Rough figures, taken from calculations and perturbed at random

approximate HSE06 run on ZB GaAs, In_Ga substitution beside Ga in place of one As atom finished: binding energy (attraction positive) for Ga_As(-1) + In_Ga(0) → Ga_As–In_Ga(-1) = 0.04 eV
approximate HSE06 run on rhombohedral LaAlO3, F_O-V_La pair finished: stabilization energy of the pair in F_O(+1) + v_La(-2) → F_O–v_La(-1) = 0.52 eV
approximate HSE06 run on rutile TiO2 (P42/mnm), vacancy left by a missing Ti atom with a single H interstitial as its nearest neighbour (remark: sensitive to the host's soft mode; the host may rearrange around v_Ti–H_i(0); the host may rearrange around v_Ti(0)) finished: binding energy of the neutral pair = 2.36 eV
approximate HSE06 run on CaF2 (Fm-3m), first-neighbour pair formed by H at an interstitial site and a vacant Ca site (remark: the host may rearrange around v_Ca(0)) finished: charge-neutral pair binding energy = 6.55 eV
approximate HSE06 run on monoclinic ZrO2, Nb atom occupying a Zr site paired with an extra, interstitial O atom (remark: Nb_Zr–O_i(-3) is lower with its parts further apart; the host may rearrange around Nb_Zr–O_i(-3)) finished: complex binding energy, Nb_Zr(-1) + O_i(-2) → Nb_Zr–O_i(-3) = -0.48 eV
approximate HSE06 run on bixbyite Sc2O3, F_O-V_O complex finished: binding energy (positive if they attract) (F_O(+1) + v_O(+1) → F_O–v_O(+2)) = -0.13 eV
approximate HSE06 run on CuAu-I ordered InGaAs2, S_As substitution next to a H_i interstitial, an ordered alloy finished: binding energy (positive if they attract) (S_As(+1) + H_i(+1) + 2 e⁻ → S_As–H_i(0)) = 0.27 eV
approximate HSE06 run on β-Ga2O3, vacant O site next to a V_O vacancy finished: binding energy (positive if they attract) (v_O(0) + v_O(0) → v_O–v_O(0)) = 0.5 eV
approximate HSE06 run on zinc-blende SiGe (F-43m), nearest-neighbour pair of a single O interstitial and the Sn-on-Ge substitution, an ordered alloy (remark: Sn_Ge–O_i(0) can rearrange into a lower defect; Sn_Ge(0) can rearrange into a lower defect) finished: Fermi-level-dependent binding energy at mid-gap = -0.15 eV
approximate HSE06 run on HfZrO4 (Pc), Ta_Hf-Y_Zr pair, an ordered alloy finished: defect-pair binding energy for Ta_Hf(+1) + Y_Zr(-1) → Ta_Hf–Y_Zr(0) = 0.1 eV
approximate HSE06 run on zinc-blende ZnSe, vacancy of Se next to interstitial H finished: pair binding energy for a Fermi level at the valence band's top = -0.31 eV
approximate HSE06 run on 2H-WSe2 (P63/mmc), P_Se-P_Se pair (remark: P_Se–P_Se(-2) has its parts in two layers) finished: association energy for P_Se(-1) + P_Se(-1) → P_Se–P_Se(-2) = -0.21 eV
approximate HSE06 run on α-quartz SiO2, substitutional C on the Si site and As occupying one Si site side by side finished: stabilization energy of the pair in As_Si(+1) + C_Si(0) → As_Si–C_Si(+1) = 0.36 eV
approximate HSE06 run on w-AlN, single Al vacancy immediately neighbouring the Mg_Al substitutional defect (remark: Mg_Al–v_Al can rearrange into a lower defect; v_Al can rearrange into a lower defect) finished: energy lowering upon pairing, Mg_Al(-1) + v_Al(-2) → Mg_Al–v_Al(-3) = -0.55 eV
approximate HSE06 run on monoclinic HfO2, carbon in place of one oxygen atom paired with indium on the hafnium site finished: energy lowering upon pairing, C_O(+1) + In_Hf(-1) → C_O–In_Hf(0) = 0.7 eV
approximate HSE06 run on wurtzite GaN (P63mc), missing Ga atom beside P at a N site (remark: P_N–v_Ga can rearrange into a lower defect) finished: energy released by the reaction P_N(0) + v_Ga(-3) → P_N–v_Ga(-3) = 1.05 eV